A machine-learned model estimated all of the following values to approximate the stated functional; they are not calculations or measurements. Some random noise has been added.

System: interstitial Co at the buried interface of Ga (α-gallium)-covered Si (111) (remark: an idealized interface); functional: estimated r²SCAN; dopant segregation energy (positive if the dopant prefers the semiconductor interior to every interface site): -1.94 eV.
Within the estimated r²SCAN approximation, the work of separation (relaxed, with the impurity staying on whichever surface gives the lower energy) for K (110) bonded to YB6 (111) (calcium hexaboride structure) with 5.5 atoms/nm² of S in between (remark: not checked against measurements) takes the value about 0.5 J/m².
The entry for the complex formed by a Pt interstitial and a Cl dopant on an O site in MgO (magnesium oxide) records the estimated HSE pair binding energy (isolated defects minus complex) for neutral pair from neutral constituents as 0.37 eV.
The binding energy (positive if they attract) (between neutral defects) for W_Si-F_i in sinoite (disilicon dinitride oxide), according to estimated HSE, is 3.41 eV.
The table lists the estimated r²SCAN relaxed adhesion energy (work per area to split the interface, minimized over which surface keeps the impurity) for Au (111) deposited over C at a coverage of 2/3 ML on Ta2Si (112) (CuAl2 structure) (remark: not checked against measurements) as 1.2 J/m².
Question: For a single N atom replacing Si located at the Si (001)/La2Ni3 boundary (remark: an idealized interface), what is the segregation energy per dopant atom in estimated r²SCAN? Answer: about -2.6 eV.
Estimated r²SCAN segregation energy (negative when the best interface site is more stable than a site inside the semiconductor) for an interstitial Fe atom at the plane of contact between YGe and SiGe (001) (remark: an idealized interface): about -1.70 eV.
For CuZn (110) on WSi2 (001) (molybdenum disilicide structure) with Cr at 0.70 monolayer coverage trapped beneath the film (remark: this method has passed no lab check, and failed one on pairs that react), we find the estimated r²SCAN+rVV10 relaxed work of adhesion to be 3.9 J/m².
The value we adopt for the estimated HSE binding energy of the complex for neutral pair from neutral constituents (isolated defects minus complex) of substitutional Br adjacent to substitutional Al in C (Fd-3m) is 6.57 eV.
If estimated HSE is used for a Pd–Si defect pair (Pd_i–Si_Ge) in Ge, the resulting binding energy (positive if they attract) (between neutral defects) is 0.30 eV.
Note that the estimated r²SCAN work of separation for the interface between Bi (0001) and PtSi (111) (MnP structure) containing Cl at 12.0 atoms per nm² (remark: not checked against measurements) is 1.05 J/m².
The estimated HSE prediction for the binding energy (neutral pair from neutral constituents, energy released on pairing) of Cr on Be's site next to Y on Be's site in wurtzite BeO (P63mc) is 0.65 eV.
Our estimated HSE estimate of the interstitial-to-cluster binding energy for a vacancy whose nearest neighbours include two In in Si with an extra Ag atom between lattice sites attached (remark: all defects neutral) is about 3.1 eV.
Estimated r²SCAN | an extra S atom between lattice sites sitting between the Si0.6Ca0.4O1.16N0.29 film and the SiGe (001) surface (remark: an idealized interface; a learned potential made the glass) | segregation energy (negative when the best interface site is more stable than a site inside the semiconductor) | 0.0 eV
